Estimated by a model fitted to DFT

Fddd SrN6(011) on Pbca ZnSb(010) was studied in ML-predicted r2SCAN+rVV10, where its work per unit area to separate the interface into two free surfaces equals 0.3 J m-2. Within ML-predicted r2SCAN+rVV10, the ScSi(010) (Cmcm)/Ba<sub>2</sub>ZnN<sub>2</sub>(101) (I4/mmm) interface (remark: this method failed a lab check: work of separation) is found to have a work per unit area to separate the interface into two free surfaces of 1.31 J m-2. the SrMg<sub>2</sub>As<sub>2</sub>(0001) (P-3m1)/Ge<sub>2</sub>Sb<sub>2</sub>Te<sub>5</sub>(0001) (P-3m1) interface was studied in ML-predicted r2SCAN+rVV10, where its work per unit area to separate the interface into two free surfaces equals 0.55 J m-2. the YPt<sub>2</sub>(111) (Fd-3m)/Pt<sub>2</sub>Si(101) (I4/mmm) interface was studied in ML-predicted r2SCAN+rVV10, where its work per unit area to separate the interface into two free surfaces equals 3.18 J m-2. Pm-3n V3Sn(111) on Pbcn Mo2C(101) was studied in ML-predicted r2SCAN+rVV10, where its work per unit area to separate the interface into two free surfaces equals 5.3 J m-2. Within ML-predicted r2SCAN+rVV10, the Li<sub>2</sub>PdO<sub>2</sub>(001) (Immm)/Si<sub>3</sub>N<sub>4</sub>(10-10) (P6<sub>3</sub>/m) interface is found to have a work per unit area to separate the interface into two free surfaces of 2.9 J m-2. Within ML-predicted r2SCAN+rVV10, P63/mmc Tl(10-10) on Im-3m W(110) is found to have a work per unit area to separate the interface into two free surfaces of 2.19 J m-2. the Ti<sub>3</sub>AlN(100) (Pm-3m)/Sr<sub>2</sub>Nb<sub>5</sub>O<sub>9</sub>(001) (P4/mmm) interface was studied in ML-predicted r2SCAN+rVV10, where its work per unit area to separate the interface into two free surfaces equals 3.15 J m-2. Within ML-predicted r2SCAN+rVV10, the LaYO<sub>3</sub>(001) (Pnma)/B<sub>6</sub>As(10-11) (R-3m) interface is found to have a work per unit area to separate the interface into two free surfaces of 1.96 J m-2. I4/mmm Ca4Sb2O(001) on P-3m1 La2O2Se(01-11) was studied in ML-predicted r2SCAN+rVV10, where its work per unit area to separate the interface into two free surfaces equals 0.54 J m-2. Within ML-predicted r2SCAN+rVV10, the SrZn<sub>2</sub>As<sub>2</sub>(0001) (P-3m1)/BiI<sub>3</sub>(01-12) (R-3) interface is found to have a work per unit area to separate the interface into two free surfaces of 0.41 J m-2. Within ML-predicted r2SCAN+rVV10, the MoP(10-11) (P-6m2)/RbCaF<sub>3</sub>(110) (Pm-3m) interface (remark: this method failed a lab check: work of separation) is found to have a work per unit area to separate the interface into two free surfaces of 0.92 J m-2. the Bi(01-12) (R-3m)/BaCl<sub>2</sub>(100) (Pnma) interface was studied in ML-predicted r2SCAN+rVV10 (remark: this method failed a lab check: work of separation), where its work per unit area to separate the interface into two free surfaces equals 0.28 J m-2. Within ML-predicted r2SCAN+rVV10, the WC(10-10) (P-6m2)/BiTi<sub>8</sub>O<sub>7</sub>(010) (Cmmm) interface is found to have a work per unit area to separate the interface into two free surfaces of 2.82 J m-2. Within ML-predicted r2SCAN+rVV10, the Ti<sub>5</sub>Se<sub>4</sub>(110) (I4/m)/Co(100) (Fm-3m) interface is found to have a work per unit area to separate the interface into two free surfaces of 2 J m-2. Within ML-predicted r2SCAN+rVV10, TiAl(101) on top of TaN-terminated TaN(0001) (ε-TaN structure) (remark: this method has passed no lab check, and failed one on pairs that react) is found to have a reversible work per unit area to separate the interface into two free surfaces of 3.44 J m-2.